ML-r2SCAN+rVV10 with HSE06 band edges gives the KBr(100) (Fm-3m)/MoSe2(0001) (P63/mmc) interface a valence offset (film less substrate) of -1.38 eV. ML-r2SCAN with hybrid band edges predicts that amorphous Si1O1.45N0.36 on GaN (remark: a learned potential made the glass; this method failed a lab check) has an electron barrier of 3.58 eV. ML-r2SCAN+rVV10 with HSE06 band edges gives a N-on-S substitution (NS) in ScS2 in C2/c (at the chemical potential limit most favorable to the defect) (remark: further charges may be stable) a formation energy with Fermi level in mid gap of 2.88 eV. ML-r²SCAN predicts that Ta2Co on 3C-SiC(001) has an interface energy of 1.79 J/m².